| formula | functional | remark | estimated Tauc gap [eV] |
|---|---|---|---|
| a-Ge0.16As0.31Te0.32S0.21 | ML-r2SCAN with HSE06's shift | a learned potential made the glass; this method failed a lab check | 0.89 |
| amorphous Ti38Al32Zr19Ge11 oxide | ML-r2SCAN with HSE06's shift | a learned potential made the glass; this method failed a lab check | 4.32 |
| amorphous Si37S40Te23 | ML-r2SCAN with HSE06's shift | a learned potential made the glass; this method failed a lab check | 2.01 |
| a-Sn0.71Bi0.26Ge0.03O1.87 | ML-r2SCAN with HSE06's shift | a learned potential made the glass; this method failed a lab check | 2.82 |
| amorphous Si10Se56Te34 | ML-r2SCAN with HSE06's shift | a learned potential made the glass; this method failed a lab check | 0.93 |
| a-Hf0.28P0.29Te0.22S0.21 | ML-r2SCAN with HSE06's shift | a learned potential made the glass; this method failed a lab check | 1.55 |
| a-SiAlTaYOxNy (Si:Al:Ta:Y = 48:31:15:6, O:N = 53:47) | ML-r2SCAN with HSE06's shift | a learned potential made the glass; this method failed a lab check | 3.97 |
| a-Al0.59Ba0.41O1.295 | ML-r2SCAN with HSE06's shift | a learned potential made the glass; this method failed a lab check | 5.08 |
| a-ZrHfSiOxNy (Zr:Hf:Si = 69:21:10, O:N = 62:38) | ML-r2SCAN with HSE06's shift | a learned potential made the glass; this method failed a lab check | 3.35 |
| a-Ga0.05Te0.92S0.03 | ML-r2SCAN with HSE06's shift | a learned potential made the glass; this method failed a lab check | 0.49 |
| a-Ge0.06Sb0.15Se0.09S0.7 | ML-r2SCAN with HSE06's shift | a learned potential made the glass; this method failed a lab check | 1.88 |
| amorphous Ga81La13Al6 oxynitride with 40% N | ML-r2SCAN with HSE06's shift | a learned potential made the glass; this method failed a lab check | 3.16 |
| a-Si0.35Al0.32B0.23Na0.1O1.575 | ML-r2SCAN with HSE06's shift | a learned potential made the glass; this method failed a lab check | 6.75 |
| a-Hf0.72B0.15Ti0.13O1.925 | ML-r2SCAN with HSE06's shift | a learned potential made the glass; this method failed a lab check | 4.33 |
| a-Ge0.29Si0.37S0.34 | ML-r2SCAN with HSE06's shift | a learned potential made the glass; this method failed a lab check | 1.18 |
| a-Si0.21As0.09Se0.7 | ML-r2SCAN with HSE06's shift | a learned potential made the glass; this method failed a lab check | 2.02 |